At the ML-r2SCAN with HSE06 band edges level, MoNi4 on 6H-SiC(0001) (remark: this method failed a lab check) shows an E_c − E_F at the interface of 1.31 eV.
According to ML-r2SCAN, amorphous Si88Y12 oxide (remark: a learned potential made the glass) has a formation energy per atom (ΔE_f) of -3.01 eV per atom.
According to ML-r2SCAN, BeTi2AlB8 [P6/mmm] has a plasma frequency ω_p of 4.57 eV.
At the ML-r2SCAN with hybrid band edges level, an amorphous SrSe gate dielectric on Ge (remark: a learned potential made the glass; this method failed a lab check) shows a conduction-edge offset (SrSe relative to Ge) of 1.74 eV.
At the ML-r2SCAN level, the Ni–Rh exchange defect in RhNi2S4 [P-1] (charge: 0) shows an antisite pair formation energy (nearby sites) of 0.19 eV.
According to ML-r2SCAN, Ag2Co2Ga14Zn7La2Ba2 [F-43m] has a plasma frequency ω_p of 2.68 eV.
According to ML-r2SCAN with HSE06's shift, a-Sr0.51Si0.29Zr0.2O1.49 (remark: a learned potential made the glass; this method failed a lab check) has an estimated E_Tauc of 5.51 eV.
At the ML-r2SCAN level, La6C2N [C2/m] (remark: without LO-TO splitting) shows a highest-frequency Γ mode without LO–TO splitting of 436 cm^-1.
At the ML-r2SCAN level, Zn9ScV2 [P-31m] shows a plasma frequency ω_p of 2.71 eV.
At the ML-HSE06+SOC level, GaAs0.5625Sb0.4375/In0.6875Ga0.3125As0.125P0.875 on In0.25Al0.75As(001) (remark: this method failed a lab check) shows a barrier height for electrons going from GaAs0.5625Sb0.4375 to In0.6875Ga0.3125As0.125P0.875 of -0.16 eV.
According to ML-HSE06, C14H13IN2O5 [Cc] has an estimated bandgap of 3.20 eV.
According to ML-r2SCAN, Pt2PdIr2In4Zr(031) [Amm2] has a r2SCAN-calculated hydrogen adsorption energy ΔE_H of -0.75 eV.
According to ML-r2SCAN+rVV10, a Sb(0001) coating on RuO2(110) (remark: this method failed a lab check) has a work of separation of 1.21 J/m2.
According to ML-r2SCAN, Ga3IrSmLa [Pmma] has a plasma frequency ω_p of 3.02 eV.
At the ML-r2SCAN with HSE06 band edges level, an AuGa2/Si(111) Schottky contact, with interfacial P (remark: this method failed a lab check) shows an E_c − E_F at the interface of 0.52 eV.
At the ML-r2SCAN level, Ti36N43(10-17) [R3] shows a surface energy γ of 1.51 J/m2.
According to ML-r2SCANh, In2BV3O12 [P6_3/m] (remark: without LO-TO splitting) has a highest-frequency Γ mode without LO–TO splitting of 1245 cm^-1.
According to ML-r2SCAN+U+rVV10, MnCs2Cl6 [Fm-3m] has a CBM effective mass of 2.01 m_0.
According to ML-r2SCAN, CoNbB3 [Cmcm] has a ΔH_f of -0.58 eV per atom.
At the ML-r2SCAN level, GaPO4·H2O [C2/c] shows a ΔH_f of -1.90 eV per atom.
According to ML-PBEsol, Be13Pd2Hf3(11-20) [P-6m2] has a WF of 4.32 eV.
At the ML-r2SCAN+D4 level, Pd3Nb2Cr [Cmcm] shows a ΔH_f of -0.20 eV per atom.
At the ML-r2SCAN+rVV10 level, Cs2IrBr2F4 [P-1] shows a CBM effective mass of 29 m_0.
At the ML-r2SCAN+rVV10 with HSE06 band edges level, Pm-3m Ti3AlN(100) on R-3m Bi2Te2S(0001) (remark: this method failed a lab check) shows an E_c − E_F at the interface of -0.72 eV.